Estimates, from a fitted model

# ML-estimated bandgap [electron volts]; ML-estimated volume per atom [Å³ per atom]; ML-estimated thermal conductivity [W/(m K)]
BiCo0.15Rh0.85Se: 0.23 20.8 2.45
MgYKSe3: 3.01 27.6 1.84
Gd4Br0.2F0.8Cl3O4: 5.80 16.66 2.22
Ga0.3Sb1.7Te0.03: 0.40 30.1 2.58
Bi0.81Sb1.19YO4Cl: 2.25 16.18 1.70
DyNaOS: 4.40 17.93 3.76
Sr0.01Ba0.99PdI4O12: 1.94 16.54 1.24
LaTmZrS5: 1.62 21.2 1.18
IrTl2O3: 0.67 16.77 2.21
BaEr0.12Cu1.88GeS4: 2.49 21.7 0.85
tungsten(VI) sulfide (WS3): 1.58 21.4 8.4
Sr2Sb2Se7: 1.35 28.4 0.68
Ag2V2As2S11: 1.38 21.4 1.01
Na2SiPbS4: 2.52 23.1 0.89
Ba10N14Si4SrZr: 2.28 18.64 1.34
InGeS3: 2.20 22.4 1.89
TlIn5Si4H12S10: 2.77 19.12 1.22
CoLa2Ba2Te2S12: 1.77 24.9 0.82
HoFe0.38Cr0.62O3: 2.00 11.14 3.37
SnAl2Li2Se6: 2.48 24.8 1.72
MnBa3O4: 2.50 18.91 1.45
K4Na3Te9: 1.07 36.4 0.67
Ga4Ag2S7: 2.91 21.4 1.28
Cu2Mg0.8Cd0.2SnS4: 1.58 20.8 2.39
Na2SrS2: 3.96 24.3 4.66
CuBi0.6Sb0.4Se: 0.42 23.9 0.84
ReK2F9: 3.53 15.25 0.96
YbP2BiO8: 3.50 12.87 2.72
Na0.99Li0.01PF6: 9.79 13.66 2.10
KLaGeSe4: 2.46 29.7 0.93
Mn2PrLiS3O9: 4.41 13.14 1.70
Bi2PbSr3S8: 1.22 26.0 0.70